Surrogate-model predictions

Crystal & Space group & Case & Functional & Remark & Result \\
\hline
4H-SiC & P63mc & Mg on Si's site next to interstitial vanadium (V, which isn't a vacancy) & surrogate HSE06 & shallow levels aren't counted & transition level above valence band (+2/+1) 0.15 eV \\
wurtzite ZnO & - & P atom occupying a Zn site paired with a Cl atom at an interstitial site & ML-estimated HSE06 & - & charge-conserving binding energy for P_Zn(+3) + Cl_i(+1) → P_Zn–Cl_i(+4) -1.34 eV \\
alpha-quartz SiO2 & P3221 & Ag_Si-Na_i pair & ML-predicted HSE06 & shallow levels aren't counted & E_C − ε(+1/0) 7.01 eV \\
bixbyite In2O3 & - & Ag on In's site next to N on O's site & ML-HSE06 & - & binding energy (positive if they attract) (Ag_In(0) + N_O(+3) → Ag_In–N_O(+3)) 3.4 eV \\
zinc-blende GaP & - & Mg on the Ga sublattice next to a single P vacancy & ML-HSE06 & shallow levels aren't counted & transition level below conduction band (+2/0) 1.9 eV \\
zinc-blende GaSb & - & Sn interstitial in the +2 charge state & ML-estimated r2SCAN & - & diffusion barrier 1.13 eV \\
zinc-blende CdTe & - & 1NN complex of P on the Cd sublattice with the F interstitial & ML-HSE06 & - & fixed-charge binding energy for P_Cd(+1) + F_i(-1) → P_Cd–F_i(0) 0.58 eV \\
molybdenite (moly disulfide) & #194 & pair made of a substitutional Sn impurity at the Mo site and interstitial vanadium & ML-HSE06 & - & complex binding energy (energy released on pairing) for neutral defects 3.12 eV \\